Properties predicted by machine learning for known or invented materials:

When MgSb2Se4 in #36 is calculated with ML-DD-r2SCANH with spin-orbit coupling, the predicted bandgap is 1.27 eV.
We ran ML-GW (G₀W₀@HSE06) on Rb9MgAs8Cl7 in #111 and found that its predicted bandgap is 3.11 eV.
When LiNb3Sn4O12 in Pc is calculated with ML-G0W0 with spin-orbit coupling, the predicted bandgap is 3.02 eV.
We ran ML-hybrid DFT (HSE06) on LiLuSn in #186 and found that its predicted bandgap is 0.00 eV.
We ran ML-GW (G₀W₀@r2SCAN) on MgBeSi2As4 in I-4 and found that its predicted bandgap is 2.01 eV.
We ran ML-hybrid DFT (HSE06) on LiSn2P3 in #36 and found that its predicted bandgap is 1.84 eV.
When Mg2GaCr3S8 in #166 is calculated with ML-hybrid DFT (HSE06), the predicted bandgap is 2.54 eV.
We ran ML-QSGW on K2HgSe in #225 and found that its predicted bandgap is 3.38 eV.
We ran ML-hybrid DFT (HSE06) on Rb2KNp2O7 in P-1 and found that its predicted bandgap is 2.91 eV.
We ran ML-hybrid DFT (HSE06) on ScVO3 in #1 and found that its predicted bandgap is 2.69 eV.
When Ba3V4Mo3P2O24 in #4 is calculated with ML-hybrid DFT (HSE06), the predicted bandgap is 2.60 eV.
We ran ML-hybrid DFT (HSE06) on Rb7Ag8F24 in #221 and found that its predicted bandgap is 0.00 eV.
We ran ML-hybrid DFT (HSE06) on FrZnBi3P2 in C2/m and found that its predicted bandgap is 0.10 eV.
When PdBiSb in #198 is calculated with ML-hybrid DFT (HSE06), the predicted bandgap is 0.00 eV.
We ran an ML model of an optimally tuned hybrid on arsenic anhydride (As2O5) in #62 and found that its predicted bandgap is 5.01 eV.
We ran ML-hybrid DFT (HSE06) on GaTeBr in Cmc21 and found that its predicted bandgap is 2.73 eV.